# Surrogate-model predictions (not simulated directly)

Crystal & Symmetry & System & Functional & Remark & Result \\
\hline
W$_{2}$Mo$_{2}$K$_{2}$O$_{13}$ & Pc & - & ML-r2SCAN & - & shear modulus G 30.5 GPa \\
paulmooreite (Pb$_{2}$As$_{2}$O$_{5}$) & - & Ir replacing O & ML-DD-RSH-CAM & further charges may be stable & (+/0) charge transition level above the VBM 2.05 eV \\
amorphous Si42Sr37Al21 oxide & - & - & ML-r2SCAN & a learned potential made the glass & estimated bandgap energy with band tails included 4.27 eV \\
Sr5(YO4)3Cl & P63/m & - & ML-r2SCAN & without LO-TO splitting & highest optical phonon frequency at Γ 878 cm-1 \\
Si$_{0.59}$B$_{0.23}$Sr$_{0.18}$O$_{x}$N$_{y}$ glass (N/(N+O) = 0.11) & - & - & ML-r2SCAN+rVV10 & a learned potential made the glass & density ρ 2.74 g/cm³ \\
amorphous Si73Na19Zr5P3 oxide & - & - & ML-r2SCAN with HSE06's shift & a learned potential made the glass; this method failed a lab check & estimated E$_{g}$ (Tauc) 6.10 eV \\
Te$_{0.59}$In$_{0.41}$O$_{1.795}$ glass & - & - & ML-r2SCAN+rVV10 & a learned potential made the glass & density ρ 5.90 g/cm³ \\
ordered MgSi$_{0.75}$Ge$_{0.25}$Ag$_{2}$Se$_{4}$ & Pmn2$_{1}$ & - & ML-HSE06 & - & estimated band gap 1.76 eV \\
(211)-oriented Mg$_{16}$Zn$_{16}$Te$_{31}$S surface & Imm2 & - & ML-r2SCAN & - & surface energy 0.41 J/m² \\
pentamagnesium digallide (Mg$_{5}$Ga$_{2}$) & Ibam & Mg vacancy hopping, path: the easiest & ML-r2SCAN on a learned potential's paths & - & migration energy ΔE$_{m}$ 0.42 eV \\
β-Al1.25In0.25Ga0.5O3/β-AlIn0.5Ga0.5O3 on β-Al0.25In0.25Ga1.5O3(−201) & - & - & an ML model of a dielectric-dependent hybrid + spin-orbit coupling & this method failed a lab check & valence band lineup (β-Al$_{1.25}$In$_{0.25}$Ga$_{0.5}$O$_{3}$ measured from β-AlIn$_{0.5}$Ga$_{0.5}$O$_{3}$) -0.33 eV \\
(100)-oriented AlAu$_{6}$Ga$_{2}$ surface & Fmmm & - & ML-r2SCAN & - & surface energy 0.77 J/m² \\
TiN(001) on TiAl-ended Ti3AlN(111) (antiperovskite structure) & - & - & ML-r2SCAN+rVV10 & this method failed a lab check & work of separation 2.79 J/m² \\
CrB$_{2}$/AlGaN$_{2}$(10$\bar{1}$0) Schottky contact & - & - & ML-r2SCAN & - & specific interface energy γ$_{i}$ 2.38 J/m² \\
amorphous Ni52Si48 oxide & - & - & ML-r2SCAN & a learned potential made the glass & formation energy E$_{f}$ -2.54 eV atom⁻¹ \\
AgNp$_{4}$Te & Pnma & neutral vacant Te site, Te-rich growth conditions & ML-r2SCAN+rVV10 & - & formation energy 4.16 eV \\
amorphous Si17S30Te53 & - & - & ML-r2SCAN+rVV10 & a learned potential made the glass & ΔE$_{f}$ -0.17 eV atom⁻¹ \\
SnS$_{2}$(0001) with a Ni$_{3}$Ge(100) overlayer & - & - & ML-r2SCAN+rVV10 & this method failed a lab check & work of separation 2.82 J/m² \\
In4Hf2Te6O19N2 & P-1 & - & ML-HSE06 & - & estimated band gap 4.07 eV \\
ZnCaAsF & P4/nmm & vacant As site & ML-DD-RSH-CAM & further charges may be stable & (+/0) charge transition level above the VBM 1.45 eV \\
Li$_{3}$NbO$_{4}$(100) on top of InGaP$_{2}$(001) [zincblende (100)], lattice match 2 & - & - & ML-r2SCAN+rVV10 with HSE06 band edges & - & valence band lineup (Li$_{3}$NbO$_{4}$ measured from InGaP$_{2}$) -3.42 eV \\
NiMgTe$_{2}$O$_{6}$ & C2 & - & ML-r2SCAN+U & - & estimated band gap 3.15 eV \\
CuGaTe2 & I-42d & Ga vacancy, in the growth that favours it most & ML-r2SCAN+rVV10 with HSE06 band edges & further charges may be stable & ΔH$_{f}$ (E$_{F}$ = E$_{VBM}$ + E$_{g}$/2) 0.64 eV \\
IrSbS & Pbca & Cl replacing S & ML-r2SCAN with HSE06 band edges & further charges may be stable & (+/0) charge transition level above the VBM 1.74 eV \\
Si$_{0.67}$Ti$_{0.33}$O$_{2}$ glass & - & - & an ML model of a learned potential & - & density ρ 2.59 g/cm³ \\
Ag2GaTe3 & P31m & - & ML-r2SCAN & - & incompressibility 45.0 GPa \\
interface of NaNbO$_{3}$ with SrSnO$_{3}$, coherently strained to (001)-oriented La$_{0.5}$Bi$_{0.5}$Al$_{0.25}$Sc$_{0.75}$O$_{3}$ & - & - & an ML model of a dielectric-dependent hybrid + spin-orbit coupling & this method failed a lab check & conduction band lineup (SrSnO$_{3}$ measured from NaNbO$_{3}$) 0.58 eV \\
NiAg$_{2}$Sr$_{2}$O$_{2}$Se$_{2}$ & I4/mmm & - & ML-r2SCAN & - & incompressibility 76 GPa \\
Sc4TiGaAg2Ge2C & P-6m2 & - & ML-r2SCAN & - & shear modulus G 57 GPa \\
Cu4SiP8 & I41/a & Se on P's site & ML-r2SCAN with HSE06 band edges & further charges may be stable & (+/0) charge transition level above the VBM 1.40 eV \\
(010)-oriented SnNi$_{2}$La surface & Pnma & - & ML-r2SCAN & - & workfunction 3.50 eV \\
Au2Ga on Ge(111) & - & - & ML-r2SCAN & - & specific interface energy γ$_{i}$ 0.34 J/m² \\